Estimated by a model fitted to DFT

* 413 MAX phase AlTi4N3(0001) on top of hcp Er(0001): surrogate r2SCAN+rVV10 ideal work of separation 3.31 J/m^2
* α-Pt2Si(101) on top of tetragonal Hf3Te2(001): surrogate r2SCAN+rVV10 ideal work of separation 0.89 J/m^2